ML-r2SCAN shifted to the HSE06 gap gives Ba2UO2(PO4)2 (C2/m, monoclinic) a direct optical absorption coefficient α at λ = 589 nm of 0.0 per μm.
ML-r2SCAN+rVV10 shifted to the HSE06 gap gives Cs3Be3Sb2Te4Au3 (P-3m1, trigonal) a direct optical absorption coefficient α at λ = 589 nm of 5.1 per μm.
ML-r2SCAN+U shifted to the HSE06 gap gives LaCu3Ga4O12 (lanthanum copper gallium oxide) (Im-3, cubic) a direct optical absorption coefficient α at λ = 589 nm of 0.0 per μm.
ML-r2SCAN shifted to the HSE06 gap predicts that Gd3MnAsS7 (P6_3, hexagonal) has a direct optical absorption coefficient α at λ = 589 nm of 0.4 per μm.